Neural-network predictions for known or invented materials:

ML-r2SCAN+rVV10 with HSE06 band edges run on cubic GaAs(110) on top of cubic BaSnO₃(100) finished: valence-band edge of GaAs above that of BaSnO₃ = 2.4 eV
ML-r2SCAN+rVV10 with HSE06 band edges run on monoclinic ZrSe₃(001) on top of cubic MgO(100), fit 2 finished: valence-band edge of ZrSe₃ above that of MgO = 0.7 eV
ML-r2SCAN+rVV10 with HSE06 band edges run on trigonal Ge₂As₂Te₅(0001) on top of cubic LuN(100) finished: valence-band edge of Ge₂As₂Te₅ above that of LuN = -0.1 eV
ML-r2SCAN+rVV10 with HSE06 band edges run on Fd-3m Mg2GeO4(111) on Fd-3m Si(111), fit 2 finished: valence-band edge of Mg₂GeO₄ above that of Si = -3.5 eV
ML-r2SCAN+rVV10 with HSE06 band edges run on orthorhombic LaGaO₃(001) on top of HfO₂(110) (Pca2₁) finished: valence-band edge of LaGaO₃ above that of HfO₂ = 0.1 eV
ML-r2SCAN+rVV10 with HSE06 band edges run on cubic CaS(100) on top of tetragonal Cu₂ZnGeTe₄(001) finished: valence-band edge of CaS above that of Cu₂ZnGeTe₄ = -1.6 eV
ML-r2SCAN+rVV10 with HSE06 band edges run on P-3m1 Pr2O2S(0001) on F-43m InP(110) (remark: 4f levels left out) finished: valence-band edge of Pr₂O₂S above that of InP = -1.2 eV
ML-r2SCAN+rVV10 with HSE06 band edges run on cubic FeSi(100) on top of cubic SrO(100) finished: valence-band edge of FeSi above that of SrO = 2.3 eV
ML-r2SCAN+rVV10 with HSE06 band edges run on InSe(0001) (P6₃/mmc) on top of trigonal SrMg₂N₂(0001), fit 2 finished: valence-band edge of InSe above that of SrMg₂N₂ = -1.0 eV
ML-r2SCAN+rVV10 with HSE06 band edges run on cubic NaBr(100) on top of orthorhombic SiSe₂(010) finished: valence-band edge of NaBr above that of SiSe₂ = -0.5 eV
ML-r2SCAN+rVV10 with HSE06 band edges run on P4mm BaTiO3(100) on P-3m1 SrMg2Bi2(0001) finished: valence-band edge of BaTiO₃ above that of SrMg₂Bi₂ = -3.7 eV
ML-r2SCAN+rVV10 with HSE06 band edges run on orthorhombic LiB₃O₅(100) on top of orthorhombic Ca₂SiO₄(100) finished: valence-band edge of LiB₃O₅ above that of Ca₂SiO₄ = -1.4 eV
ML-r2SCAN+rVV10 with HSE06 band edges run on P4/mbm RbAlF4(100) on P42/mnm Bi2MgO6(101) finished: valence-band edge of RbAlF₄ above that of Bi₂MgO₆ = -2.6 eV
ML-r2SCAN+rVV10 with HSE06 band edges run on C2/m As2Te3(100) on I41/a BaMoO4(001) finished: valence-band edge of As₂Te₃ above that of BaMoO₄ = 3.1 eV
ML-r2SCAN+rVV10 with HSE06 band edges run on hexagonal K₃Sb(0001) on top of orthorhombic BaSi₂O₅(100) finished: valence-band edge of K₃Sb above that of BaSi₂O₅ = 4.5 eV
ML-r2SCAN+rVV10 with HSE06 band edges run on P21/c BaO2H2(10-1) on C2/c ZrMo2O8(001) finished: valence-band edge of BaO₂H₂ above that of ZrMo₂O₈ = 1.0 eV
ML-r2SCAN+rVV10 with HSE06 band edges run on orthorhombic ZnSiN₂(010) on top of tetragonal Cu₂ZnGeSe₄(001) finished: valence-band edge of ZnSiN₂ above that of Cu₂ZnGeSe₄ = -1.4 eV
ML-r2SCAN+rVV10 with HSE06 band edges run on orthorhombic LiC(101) on top of tetragonal AgIn₅Se₈(001) finished: valence-band edge of LiC above that of AgIn₅Se₈ = -0.8 eV
ML-r2SCAN+rVV10 with HSE06 band edges run on cubic Ar(111) on top of cubic Rb₂PtCl₆(111) finished: valence-band edge of Ar above that of Rb₂PtCl₆ = -3.6 eV
ML-r2SCAN+rVV10 with HSE06 band edges run on cubic InAs(110) on top of monoclinic SrSiO₃(100) finished: valence-band edge of InAs above that of SrSiO₃ = 3.2 eV
ML-r2SCAN+rVV10 with HSE06 band edges run on orthorhombic BiCuS₂(001) on top of hexagonal CdBr₂(0001) [4H polytype] finished: valence-band edge of BiCuS₂ above that of CdBr₂ = 2.0 eV
ML-r2SCAN+rVV10 with HSE06 band edges run on Pnma GdAlO3(001) on Fd-3m ZnAl2S4(100) (remark: 4f levels left out) finished: valence-band edge of GdAlO₃ above that of ZnAl₂S₄ = -1.5 eV
ML-r2SCAN+rVV10 with HSE06 band edges run on P63/mmc MoTe2(0001) on P42/mnm FeGa3(101) finished: valence-band edge of MoTe₂ above that of FeGa₃ = -0.2 eV
ML-r2SCAN+rVV10 with HSE06 band edges run on tetragonal MgGeP₂(110) on top of cubic La₂Zr₂O₇(110) finished: valence-band edge of MgGeP₂ above that of La₂Zr₂O₇ = 2.6 eV
ML-r2SCAN+rVV10 with HSE06 band edges run on 4H SiC(101̄0) on top of orthorhombic Cu₃AsS₄(110) finished: valence-band edge of SiC above that of Cu₃AsS₄ = -1.1 eV
ML-r2SCAN+rVV10 with HSE06 band edges run on P63/m LaBr3(10-10) on Fm-3m Li2O(111) finished: valence-band edge of LaBr₃ above that of Li₂O = -2.4 eV
ML-r2SCAN+rVV10 with HSE06 band edges run on orthorhombic FeSe₂(101) on top of tetragonal AuBr(001) finished: valence-band edge of FeSe₂ above that of AuBr = 0.4 eV
ML-r2SCAN+rVV10 with HSE06 band edges run on tetragonal MgSb₂O₆(001) on top of orthorhombic CaZrO₃(010), fit 2 finished: valence-band edge of MgSb₂O₆ above that of CaZrO₃ = -0.1 eV
ML-r2SCAN+rVV10 with HSE06 band edges run on cubic CdO(100) on top of hexagonal MoSe₂(0001) finished: valence-band edge of CdO above that of MoSe₂ = -0.2 eV
ML-r2SCAN+rVV10 with HSE06 band edges run on I41/amd ZrSiO4(100) on P42/mnm SnO2(110) finished: valence-band edge of ZrSiO₄ above that of SnO₂ = -0.6 eV
ML-r2SCAN+rVV10 with HSE06 band edges run on hexagonal AlN(0001)A on top of orthorhombic Ca₂SnO₄(010) finished: valence-band edge of AlN above that of Ca₂SnO₄ = 0.8 eV
ML-r2SCAN+rVV10 with HSE06 band edges run on tetragonal AgAlTe₂(101) on top of orthorhombic AlGaN₂(100) [wurtzite (11-20)] finished: valence-band edge of AgAlTe₂ above that of AlGaN₂ = 1.6 eV